crystal; functional; remark; ΔE_f [eV/atom]
amorphous Sr63Sb24Ta13 oxide; ML-DFT (r2SCAN); a learned potential made the glass; -2.82
amorphous Al₀.₆₈Mg₀.₃₂O₁.₃₄; ML-DFT (r2SCAN); a learned potential made the glass; -3.04
amorphous Sb₀.₁₆Te₀.₆₈Se₀.₁₆; ML-r2SCAN+D3; a learned potential made the glass; 0.04
amorphous Al₀.₅₈Si₀.₃₃Sr₀.₀₉O₁.₆₂; ML-DFT (r2SCAN); a learned potential made the glass; -3.09
amorphous Sc₀.₅₃Y₀.₂₆Si₀.₁₂Ta₀.₀₉O₁.₆₅; ML-DFT (r2SCAN); a learned potential made the glass; -3.47
amorphous Ge₀.₃₅Si₀.₀₄Sb₀.₀₃Te₀.₅₁Se₀.₀₇; ML-r2SCAN+D3; a learned potential made the glass; 0.02
amorphous MgScAlOxNy (Mg:Sc:Al = 57:27:16, O:N = 78:22); ML-DFT (r2SCAN); a learned potential made the glass; -2.57
amorphous Ga₀.₁₁As₀.₁₅S₀.₇₄; ML-r2SCAN+D3; a learned potential made the glass; -0.13
amorphous Si₀.₀₃As₀.₂₃Se₀.₇₄; ML-r2SCAN+D3; a learned potential made the glass; -0.01
amorphous Ga85Mg15 oxide; ML-DFT (r2SCAN); a learned potential made the glass; -2.31
amorphous Si29Ga10Se46Te15; ML-r2SCAN+D3; a learned potential made the glass; -0.32
amorphous La61Sb39 oxide; ML-DFT (r2SCAN); a learned potential made the glass; -2.85